# Output of a DFT surrogate for known or invented materials (not calculations)

Al0.4375Ga0.5625Sb/In0.875Ga0.125As0.5P0.5 on InAs(001); ML-HSE06 + SOC (remark: this method failed a lab check); Ec(In0.875Ga0.125As0.5P0.5) - Ec(Al0.4375Ga0.5625Sb): -1.0 eV
interface of Ge0.9375Si0.0625 with ZnTe0.25Se0.75 on Si0.21875Ge0.78125(001); ML-HSE06 + SOC (remark: this method failed a lab check); Ec(ZnSe0.75Te0.25) - Ec(Si0.0625Ge0.9375): 0.1 eV
interface of In0.8125Al0.1875As0.8125Sb0.1875 with AlSb on GaSb(001); ML-HSE06 + SOC (remark: this method failed a lab check); Ec(AlSb) - Ec(In0.8125Al0.1875As0.8125Sb0.1875): 1.1 eV
Al0.6875Ga0.3125As/In0.75Al0.25As on In0.75Al0.25P(001); ML-HSE06 + SOC (remark: this method failed a lab check); Ec(In0.75Al0.25As) - Ec(Al0.6875Ga0.3125As): -0.6 eV